Learned estimates of DFT results (not calculations)

| Formula | Symmetry | System | Method | Remark | Result |
|---|---|---|---|---|---|
| bcc tungsten | - | dilute Pd impurity | ML-DFT (r2SCAN) | - | heat of solution from its element 1.48 eV |
| C₆H₄N₆O₈Pb₃ | C2/c, #15 | - | ML-hybrid DFT (HSE06) | - | estimated band gap 4.78 eV |
| Ba₂Ni₇InP₃ | I4̄m2, #119 | - | ML-DFT (r2SCAN) | - | estimated band gap 0.00 eV |
| Sr₄VIr₂O₁₀ | R3, #146 | - | ML-hybrid DFT (HSE06) | - | estimated band gap 1.11 eV |
| Mg₂SiO₄ (magnesium orthosilicate) | P4₁22, #91 | - | ML-r2SCAN, quasi-harmonic to first order | - | mean linear thermal expansion at 300 K by r2SCAN 6.8 10⁻⁶/K |
| Ba10Sr3Ga10Te2As20 | P21/m | - | ML-r2SCAN+rVV10 | - | bulk modulus 47.0 GPa |
| interface of Zn₀.₅Hg₀.₅S with InP₀.₃₇₅As₀.₆₂₅, pseudomorphic on In₀.₃₄Al₀.₆₆As(110) | - | - | ML-HSE06 + spin-orbit coupling | this method failed a lab check | electron barrier from the first layer into the second 0.35 eV |
| amorphous Ge47Sb43As10 | - | - | ML-r2SCAN+rVV10 | a learned potential made the glass | density 5.69 g/cm³ |